Surrogate-model predictions for materials that may not exist (not simulated directly):

[ML-DFT-r2SCAN] a-HfSiO4 covered by AlGa, with 2 interfacial O atoms per nm² (remark: a learned potential made the glass; this method failed a lab check): eWF = 4.14 eV
[ML-DFT-r2SCAN] crystalline Nb3Sr on amorphous ZrO2 (remark: a learned potential made the glass; this method failed a lab check): eWF = 3.49 eV
[ML-DFT-r2SCAN] Zn3Ta on amorphous ZrO2 (remark: a learned potential made the glass; this method failed a lab check): eWF = 3.92 eV
[ML-DFT-r2SCAN] a-Al2O3 covered by SbY, with 4.5 interfacial O atoms per nm² (remark: a learned potential made the glass; this method failed a lab check): eWF = 4.02 eV
[ML-DFT-r2SCAN] a-HfSiO4 covered by MnZr (remark: a learned potential made the glass; this method failed a lab check): eWF = 3.87 eV
[ML-DFT-r2SCAN] a-HfO2 covered by Pb3Re, with 2 interfacial O atoms per nm² (remark: a learned potential made the glass; this method failed a lab check): eWF = 4.45 eV
[ML-DFT-r2SCAN] a-HfO2 covered by Zn3Y (remark: a learned potential made the glass; this method failed a lab check): eWF = 3.41 eV
[ML-DFT-r2SCAN] a-HfO2 covered by Be3Ti (remark: a learned potential made the glass; this method failed a lab check): eWF = 3.62 eV